Surrogate-model predictions

Q: What does ML-HSE06 give for the V_Si defect paired with a single N interstitial at nearest-neighbour distance in silicon?
A: The binding energy of the 0 complex is 2.83 eV.

Q: What does ML-estimated HSE06 give for the Zn_Ga-Be_i complex in β-Ga2O3?
A: The binding energy (positive if they attract) (Fermi level at mid-gap) is 1.29 eV.

Q: What does ML-HSE06 give for La at a site normally held by Al paired with a single Co interstitial at nearest-neighbour distance in wurtzite AlN (space group P63mc)?
A: The binding energy (positive if they attract) (La_Al(0) + Co_i(0) → La_Al–Co_i(0)) is 0.45 eV.

Task: estimate the ML-estimated HSE06 result for the C_F-N_i pair in fluorite CaF2.
Answer: reaction energy gain for C_F(+3) + N_i(+1) → C_F–N_i(+4) 4.48 eV

Task: estimate the ML-estimated HSE06 result for the first-neighbour pair formed by the Sc_Zr substitutional defect and P on the Zr sublattice in monoclinic ZrO2.
Answer: binding energy of the neutral pair 4.15 eV

Q: What does estimated HSE06 give for substitutional C on the Al sublattice next to an extra, interstitial Li atom in zinc-blende AlAs (space group F-43m)?
A: The binding energy (positive if they attract) (C_Al(-1) + Li_i(+1) → C_Al–Li_i(0)) is 0.94 eV.

Task: estimate the ML-HSE06 result for a H interstitial paired with interstitial K in anatase (TiO2).
Answer: energy lowering upon pairing, H_i(+1) + K_i(+1) → H_i–K_i(+2) -0.04 eV

Q: What does ML-HSE06 give for indium substituting for carbon paired with a missing carbon atom in 4H-SiC?
A: The binding energy of the -2 complex is 1.96 eV.